Estimates, from a fitted model

compound | ML-estimated fundamental gap [eV]
Ba4Sb1.75As0.25S (#122), 1.03
HfGe3Pb3Se8, 0.87
Y1.99Gd0.01O3 (Ia-3), 5.72
Co0.2Ni0.8F2, 5.25
YbFe2BiO6, 1.95
Mn2MoSe6, 1.06
NaCaCO3F, 6.78
ZnAs1.6Sb0.4S4 (#12), 1.97
KBaAs, 1.03
CeTeS2I, 1.58
Rb2NaFeCl6 (#225), 2.22
Ca3Tb3(Cu3O7)2, 1.49
Cu1.222Ga5.1351V0.0519Se7.591, 1.78
LiSn3RhSe7S, 0.99
KSbAs2Se6, 1.49
Ba4LiGa5Te12, 1.28